Surrogate-model predictions for materials that may not exist

a-B-Ti-O-N (cation ratio B:Ti = 56:44, N/(N+O) = 0.33)
functional: ML-r2SCAN with HSE06's shift
remark: a learned potential made the glass; this method failed a lab check
estimated optical band gap E_g from the Tauc plot: 3.39 eV

Y2Au on Si(111), with segregated Se
functional: ML-r2SCAN with HSE06 band edges
remark: this method failed a lab check
n-SBH: 0.30 eV

junction between Ge₀.₅₃₁₂₅Si₀.₄₆₈₇₅ and ZnTe₀.₄₃₇₅S₀.₅₆₂₅, (001) orientation, at the in-plane lattice constant of Si₀.₂₅Ge₀.₇₅
functional: ML-HSE06 with spin–orbit coupling
remark: this method failed a lab check
conduction band offset of the second layer with respect to the first layer: 0.43 eV

baria (space group Fm3̄m), Zn at the O position (Zn_O)
functional: ML-DD-RSH-CAM
remark: further charges may be stable
(0/-) level relative to the valence band maximum: 4.22 eV

junction between Ga₀.₇₅In₀.₂₅As and Al₀.₃₇₅Ga₀.₆₂₅As₀.₉₃₇₅P₀.₀₆₂₅, (001) orientation, at the in-plane lattice constant of In₀.₆₂₅Al₀.₃₇₅As
functional: ML-HSE06 with spin–orbit coupling
remark: this method failed a lab check
conduction band offset of the second layer with respect to the first layer: 0.53 eV

LiMgH₃ (space group Pnma)
functional: ML-r2SCAN+rVV10
heat of formation: -0.33 eV/atom

a-Ga–Si–Te–Se (16 at.% Ga, 10 at.% Si, 65 at.% Te and 9 at.% Se)
functional: ML-r2SCAN+D3
remark: a learned potential made the glass
estimated E_gap (excl. tail states): 1.08 eV

SrMg(TeO₃)₂ (space group Pnma), temperature: 300
functional: ML-DFT (r2SCAN)
isotopically pure average lattice thermal conductivity at room temperature (r2SCAN, BTE): 1.41 W/m·K

KNa₂ScO₃ (space group Pnma)
functional: ML-DFT (r2SCAN)
estimated VBM–CBM gap: 3.47 eV

Zr2Mn2Bi8Se15 (space group P-3m1)
functional: ML-r2SCAN+rVV10
remark: without LO-TO splitting
maximum zone-center phonon frequency (no LO-TO splitting): 224 cm⁻¹

Ag₂BaGe₂Te₄ (space group R3̄m)
functional: ML-DFT (r2SCAN)
elastic shear modulus: 19.5 GPa

antimony (0001)/carbon (110) (diamond structure)
functional: ML-r2SCAN+rVV10
remark: this method failed a lab check
reversible work per unit area to separate the interface into two free surfaces: 1.82 J/m²

Sr₂Ca₃Sb₁₀O₂₀ (space group P4₂/mbc)
functional: ML-DFT (r2SCAN)
remark: without LO-TO splitting
maximum zone-center phonon frequency (no LO-TO splitting): 752 cm⁻¹

rhombohedral silver antimony ditelluride, Te vacancy migration, path: the easiest
functional: ML-r2SCAN on a learned potential's paths
migration energy barrier: 0.79 eV

LiBaSb (space group Pnma), O at the Sb position (O_Sb), at the defect's most favorable μ limit
functional: ML-r2SCAN+rVV10 with HSE06 band edges
remark: further charges may be stable
midgap formation energy: 2.07 eV

BiSiTe₃ (space group P3̄1m)
functional: ML-r2SCAN+U
remark: without LO-TO splitting
maximum zone-center phonon frequency (no LO-TO splitting): 498 cm⁻¹

Pnma potassium sulfate (100)/P2/c zinc tungstate (110) heterointerface, fit 2
functional: ML-r2SCAN+rVV10 with HSE06 band edges
valence band offset of the film with respect to the substrate: 0.62 eV

Ba3ZrPd33S33 (space group P2221)
functional: ML-DFT (r2SCAN)
estimated VBM–CBM gap: 0.00 eV

olivine-type Ca₂GeS₄
functional: ML-r2SCAN+rVV10
elastic shear modulus: 19.8 GPa

gallium nitride channel with an amorphous Sn₀.₈Lu₀.₂O₁.₉ dielectric
functional: ML-r2SCAN with hybrid band edges
remark: a learned potential made the glass; this method failed a lab check
electron injection barrier: -0.90 eV

Ru₃In on amorphous hafnium silicate
functional: ML-DFT (r2SCAN)
remark: a learned potential made the glass
unrelaxed interfacial separation energy per unit area: 0.52 J/m²

NaCa2ReN4 (space group Pmn21), N on Na's site
functional: ML-r2SCAN with HSE06 band edges
remark: further charges may be stable
(0/-) level relative to the valence band maximum: 2.33 eV

RuCuZn₂ (space group P6̄2c)
functional: ML-DFT (r2SCAN)
remark: without LO-TO splitting
maximum zone-center phonon frequency (no LO-TO splitting): 252 cm⁻¹

V₃Si₄As₂ (space group I4/mmm)
functional: ML-DFT (r2SCAN)
heat of formation: -0.39 eV/atom